Surrogate-model predictions

estimated r2SCAN+rVV10 run on FeAl6(111) with a β-Co(100) overlayer finished: work of separation = 4 J/m²
estimated r2SCAN+rVV10 run on CaPdF6(01-12) with a body-centered cubic W(110) overlayer (remark: this method failed a lab check: work of separation) finished: work of separation = 3.6 J/m²
estimated r2SCAN+rVV10 run on Pm-3m BaMoO3(110) on P42/mnm SnO2(100) (remark: this method failed a lab check: work of separation) finished: work of separation = 2.05 J/m²
estimated r2SCAN+rVV10 run on Lu2WO6(101) with a TbMg(110) overlayer (remark: this method failed a lab check: work of separation) finished: work of separation = 2.38 J/m²
estimated r2SCAN+rVV10 run on SmSI(0001) with an YGa2(10-11) overlayer (remark: this method failed a lab check: work of separation) finished: work of separation = 0.47 J/m²
estimated r2SCAN+rVV10 run on NbAu2(10-11) with a Ta2GaC(0001) overlayer finished: work of separation = 4.67 J/m²
estimated r2SCAN+rVV10 run on Fd-3m LiZn(111) on I4/mmm NbGa3(112) finished: work of separation = 1.76 J/m²
estimated r2SCAN+rVV10 run on Hf2N2S(0001) with a LaMg2(111) overlayer (remark: this method failed a lab check: work of separation) finished: work of separation = 1.99 J/m²
estimated r2SCAN+rVV10 run on SnSe2(0001) with a CdTe(100) overlayer finished: work of separation = 0.25 J/m²
estimated r2SCAN+rVV10 run on VB2(10-11) with a TaSi2(0001) overlayer finished: work of separation = 3.7 J/m²
estimated r2SCAN+rVV10 run on MgAl2O4(110) with a ScRh3(110) overlayer (remark: this method failed a lab check: work of separation) finished: work of separation = 1.8 J/m²
estimated r2SCAN+rVV10 run on PdSb2(100) with a CuSe2(001) overlayer finished: work of separation = 0.95 J/m²
estimated r2SCAN+rVV10 run on Pt(111) with a Sb2Te(0001) overlayer finished: work of separation = 2.1 J/m²
estimated r2SCAN+rVV10 run on Bi12SiO20(100) with a CdUO4(010) overlayer finished: work of separation = 0.65 J/m²
estimated r2SCAN+rVV10 run on CoPt(100) with a TaN(10-11) (P-6m2) overlayer finished: work of separation = 4.88 J/m²
estimated r2SCAN+rVV10 run on P-6m2 WC(10-10) on P21/m TaS3(10-2) finished: work of separation = 0.73 J/m²
estimated r2SCAN+rVV10 run on I-42d CuInS2(101) on R-3m NaRhO2(0001) finished: work of separation = 0.77 J/m²
estimated r2SCAN+rVV10 run on Pm-3m BaMoO3(110) on Pnma CaSnO3(001) (remark: this method failed a lab check: work of separation) finished: work of separation = 2.94 J/m²
estimated r2SCAN+rVV10 run on Rh2P(110) with a Pt5Se4(001) overlayer finished: work of separation = 1.8 J/m²
estimated r2SCAN+rVV10 run on P4/mmm TaRu(101) on I41/amd ScPO4(110) (remark: this method failed a lab check: work of separation) finished: work of separation = 1.52 J/m²
estimated r2SCAN+rVV10 run on TiN(100) with a Ta2C(01-11) overlayer finished: work of separation = 2.73 J/m²
estimated r2SCAN+rVV10 run on Ru2Si(010) with a FePt(100) overlayer finished: work of separation = 4.3 J/m²
estimated r2SCAN+rVV10 run on AlNbO4(110) with a RbTmS2(0001) overlayer finished: work of separation = 0.38 J/m²
estimated r2SCAN+rVV10 run on AgCoO2(0001) with a MgWO4(110) overlayer finished: work of separation = 0.86 J/m²
estimated r2SCAN+rVV10 run on Fm-3m NaCl(100) on R-3m RbNdSe2(10-11) finished: work of separation = 0.2 J/m²
estimated r2SCAN+rVV10 run on Hf5Te4(110) with a ZrIr3(100) overlayer finished: work of separation = 2.78 J/m²
estimated r2SCAN+rVV10 run on PaIr3(100) with a Hf3Si2(100) overlayer finished: work of separation = 5.62 J/m²
estimated r2SCAN+rVV10 run on CoAl(110) with a VP(10-10) overlayer finished: work of separation = 2.88 J/m²
estimated r2SCAN+rVV10 run on Pm-3m TbHg(111) on P42/mnm CoGa3(100) finished: work of separation = 2.62 J/m²
estimated r2SCAN+rVV10 run on Ni2B(101) with a Ta2Ni(101) overlayer finished: work of separation = 5.13 J/m²
estimated r2SCAN+rVV10 run on CoSi2(111) with a NbGe2(0001) overlayer finished: work of separation = 2.81 J/m²
estimated r2SCAN+rVV10 run on La2O2Te(103) with a cubic GeTe(110) overlayer finished: work of separation = 0.54 J/m²